Estimates from a network trained on simulations (not first-principles results)

When BePd on ZnO (10-10) is calculated with ML-DFT-r2SCAN, the specific interface energy γi is -0.85 J m-2.
We ran ML-DFT-r2SCAN on NbIr on AlN (000-1) and found that its specific interface energy γi is 2.19 J m-2.